Neither calculated nor measured, every value below is a machine-learned model's estimate of what the named method would find. Some random noise has been added.

We consider the Cd(0001)-on-β-gallia-type Al2O3(100) interface carrying S at a dose of 6.1e14 cm^-2 (remark: this method failed a lab check: a work of adhesion's change between two substrates), for which the ML-r2SCAN+rVV10 separation energy per unit area (after relaxation, impurity kept on the side that minimizes the energy) is 0.39 J/m².
This section concerns the Cu(111)/MoO2(010) (tugarinovite structure) interface after the addition of Si at 7.4 atoms per nm² (remark: not checked against measurements), whose relaxed separation work in ML-r2SCAN is 1.01 J/m2.
Based on ML-r2SCAN+rVV10, the relaxed adhesion energy (work per area to split the interface, minimized over which surface keeps the impurity) for Ir(111) deposited over 8.4e14 atoms/cm² of H on YF3(111) (β-YF3 structure) (remark: this method failed a lab check: a work of adhesion's change between two substrates) is estimated at 0.5 J/m².
ML-r2SCAN work of separation after relaxation for a layer of Sn(100) on a substrate of HfGeO4(001) (scheelite structure) with a sheet density of 6.4e14 Mg atoms per cm² sandwiched between them (remark: not checked against measurements): 1.0 J/m2.
In the ML-r2SCAN+rVV10 description of Cu(001) on TiSi-ended Mn5Si3-type Ti5Si3(10-11) with B at a coverage of 0.79 ML where the two meet (remark: this method has passed no lab check, and failed one on pairs that react), the relaxed work of separation (cost per unit area of detaching the film, with the impurity on the more favourable face) is about 3.19 J/m².
Result for a film of In(101) on MoB2(10-14) (rhombohedral MoB2 structure) with an amount of F equivalent to 1/3 ML at the interface (remark: not checked against measurements), ML-r2SCAN level, film-substrate work of separation (including relaxation, with the impurity remaining on the surface where it is more stable): 1.0 J/m2.
Applied to Rh(111) deposited over 8.3e14 atoms/cm² of Al on baddeleyite-type ZrO2(-111) (remark: this method failed a lab check: a work of adhesion's change between two substrates), ML-r2SCAN+rVV10 gives the relaxed separation work (lower of the values for leaving the impurity on the film or on the substrate) as 1.89 J/m².
What does ML-r2SCAN+rVV10 give for the relaxed separation work (lower of the values for leaving the impurity on the film or on the substrate) of the Cr(110)-on-Ta2C(01-12) (anti-CdI2 structure) interface carrying 1/3 ML of B (remark: this method has passed no lab check, and failed one on pairs that react)? 4.84 J/m².
Our ML-r2SCAN+rVV10 estimate of the relaxed work of separation (impurity left on the energetically preferred surface) for the Ta(110)/scheelite-type LiYF4(101) boundary decorated with 1.3e15 atoms/cm² of Cl (remark: this method failed a lab check: a work of adhesion's change between two substrates) is 0.45 J/m².
System: the Ba(110)/N-ended Ti3AlN(001) (antiperovskite structure) boundary decorated with S impurities at 1.0e15 cm⁻² (remark: not checked against measurements); functional: ML-r2SCAN; work of separation (relaxed, with the impurity staying on whichever surface gives the lower energy): 1.37 J/m2.
The table lists the ML-r2SCAN+rVV10 separation energy per unit area (after relaxation, impurity kept on the side that minimizes the energy) for CuAu(101) bonded to YB6(111) (calcium hexaboride structure) with Ti at an areal density of 7.8 nm^-2 in between (remark: this method has passed no lab check, and failed one on pairs that react) as 3.74 J/m2.
The value we adopt for the ML-r2SCAN+rVV10 work of separation after relaxation of Al2O3(11-20) (corundum structure) coated with Nb(110), with S at an areal density of 11.2 nm^-2 at the boundary (remark: this method failed a lab check: a work of adhesion's change between two substrates) is about 0.35 J/m².
Turning to Cu(111) on α-cristobalite-type SiO2(101) with Cl at an areal density of 9.8 nm^-2 where the two meet (remark: this method failed a lab check: a work of adhesion's change between two substrates), the ML-r2SCAN+rVV10 relaxed interfacial work of separation amounts to 0.5 J/m².
The ML-r2SCAN prediction for the relaxed separation work of the Pb(001)/anti-rutile-type Ti2N(111) stack with C impurities at 5.2e14 cm⁻² between the layers (remark: not checked against measurements) is 1.03 J/m².
ML-r2SCAN predicts the impurity-modified work of separation for TiN(001) on Ti-ended aluminium diboride-type TiB2(0001) with O at 4.2 atoms per nm² where the two meet (remark: not checked against measurements) to be about 1.4 J/m².
